Surrogate-model predictions for known or invented materials (not calculations)

Pb(111) in contact with KCl(110) was studied in ML-r²SCAN+rVV10 (remark: this method failed a lab check), where its separation work equals 0.24 J/m2.
TiGa₂CoRh₂ [P6̄2m] was studied in ML-PBEsol, where its modulus of rigidity equals 73 GPa.
amorphous Hf42In14Se44 was studied in ML-r2SCAN (remark: a learned potential made the glass), where its static relative permittivity equals 20.5.
Within ML-r2SCAN, Co₃YSe₄ [P4̄3m] is found to have a formation enthalpy of -0.69 eV per atom.